| formula | symmetry | system | theory | remark | result |
|---|---|---|---|---|---|
| (0001)-oriented LaPdSi surface | P63/mmc | - | ML-r²SCAN | - | E_surf 1.32 J m-2 |
| amorphous Sn0.48Al0.34In0.18O1.74 | - | - | ML-r2SCAN+rVV10 | a learned potential made the glass | Young's modulus 137 GPa |
| NaTlF4 | P4/mmm | - | ML-r2SCAN, quasi-harmonic to first order | - | average linear CTE at 300 K (r2SCAN) 26.2 ppm/K |
| junction between ZnTe and CdTe0.6875Se0.3125, (110) orientation, at the in-plane lattice constant of CdTe | - | - | ML-HSE06 + SOC | this method failed a lab check | conduction band offset (CdSe0.3125Te0.6875 relative to ZnTe) -0.56 eV |
| Zr4GeSi7 | P-1 | - | ML-r²SCAN | - | bulk modulus K 131 GPa |
| RbNa2Li9Si12O30 | C2/m | - | ML-HSE06 | - | estimated electronic band gap 6.31 eV |
| (1 0 0)-oriented ZnBe2S3 surface | Fdd2 | from the bulk band edges | ML-HSE06 | - | E_vac − E_VBM 6.90 eV |
| RuSb2(010) [Pnnm]/Ca3MoO6(001) [P21/c] junction, fit 4 | - | - | ML-r2SCAN+rVV10 with HSE06 band edges | - | valence band offset (RuSb2 relative to Ca3MoO6) 2.91 eV |
| Lu on 6H-SiC(0001) | - | - | ML-r²SCAN | - | interfacial energy 0.44 J m-2 |
| junction between Hg0.5625Zn0.1875Cd0.25Te and Hg0.5Mg0.5Se0.125Te0.875, (001) orientation, at the in-plane lattice constant of Zn0.0625Mg0.9375Te | - | - | ML-HSE06 + SOC | this method failed a lab check | valence band offset (Hg0.5625Zn0.1875Cd0.25Te relative to Hg0.5Mg0.5Se0.125Te0.875) 0.38 eV |
| amorphous Sc92N8 at 2.503 g/cm³ | - | - | ML-r2SCAN+rVV10 | a learned potential made the glass | formation energy E_f -0.10 eV/atom |
| film of FeP2(010) [Pnnm] on MgS(100) [Fm-3m] | - | - | ML-r2SCAN+rVV10 | this method failed a lab check | work of separation 0.43 J m-2 |
| (1 1 -2)-oriented Ti12O23 surface | C2/m | - | ML-r²SCAN | - | E_surf 0.92 J m-2 |
| amorphous Se0.4As0.36Ge0.19Ga0.05 | - | - | an ML model of a learned potential | - | mass density (ρ) 4.45 g/cm^3 |
| (1 0 1)-oriented YP3N6 surface | P21/m | - | ML-r²SCAN | - | E_surf 1.51 J m-2 |
| (1 0 0)-oriented EuBe13 surface | Fm-3c | - | ML-r²SCAN | - | work function φ 3.32 eV |